Surrogate-model predictions

| Crystal | Functional | Remark | Result |
|---|---|---|---|
| Ta(110) on top of Y$_{2}$GeO$_{5}$(110) | ML-predicted r2SCAN+rVV10 | this method failed a lab check: work of separation | work of interfacial separation 2.61 J/m^2 |
| TaP(001) on top of Ti$_{2}$InN(10$\bar{1}$0) | ML-predicted r2SCAN+rVV10 | - | work of interfacial separation 2.62 J/m^2 |
| LaPt$_{2}$(110) on top of NiF$_{2}$(100) | ML-predicted r2SCAN+rVV10 | this method failed a lab check: work of separation | work of interfacial separation 1.33 J/m^2 |
| TiSi$_{2}$(001) [Cmcm] on top of PdTe(10$\bar{1}$0) | ML-predicted r2SCAN+rVV10 | - | work of interfacial separation 1.75 J/m^2 |
| Li$_{2}$ZrF$_{6}$(10$\bar{1}$0) on top of AuBr(001) | ML-predicted r2SCAN+rVV10 | - | work of interfacial separation 0.18 J/m^2 |
| Au(111) on top of LaPb$_{3}$(110) | ML-predicted r2SCAN+rVV10 | - | work of interfacial separation 1.85 J/m^2 |
| La(001) on NbB(010) | ML-predicted r2SCAN+rVV10 | this method has passed no lab check, and failed one on pairs that react | work of separation (WoS) 2.85 J/m^2 |
| PrPt$_{2}$(100) on top of YCo$_{5}$(10$\bar{1}$0) | ML-predicted r2SCAN+rVV10 | - | work of interfacial separation 3.76 J/m^2 |
| Pnma Ir2Si(010) on F-43m GaSb(110) | ML-predicted r2SCAN+rVV10 | this method failed a lab check: work of separation | work of interfacial separation 2.26 J/m^2 |
| TaRu(101) on top of MnIr(112) | ML-predicted r2SCAN+rVV10 | - | work of interfacial separation 4.53 J/m^2 |
| TiRe(111) on top of NdCd(100) | ML-predicted r2SCAN+rVV10 | - | work of interfacial separation 3.66 J/m^2 |
| tetragonal YSi$_{2}$(103) on top of Mo$_{2}$GaC(0001) | ML-predicted r2SCAN+rVV10 | - | work of interfacial separation 3.99 J/m^2 |
| Mo(111) on top of Ta$_{2}$Si(112) | ML-predicted r2SCAN+rVV10 | - | work of interfacial separation 4.89 J/m^2 |
| HfN(100) on top of SrPd$_{5}$(10$\bar{1}$0) | ML-predicted r2SCAN+rVV10 | - | work of interfacial separation 3.49 J/m^2 |
| Nb$_{5}$B$_{6}$(010) on top of GaO$_{2}$H(100) | ML-predicted r2SCAN+rVV10 | this method failed a lab check: work of separation | work of interfacial separation 2.09 J/m^2 |
| TmIn$_{3}$(100) on top of NbAs(101) | ML-predicted r2SCAN+rVV10 | - | work of interfacial separation 2.33 J/m^2 |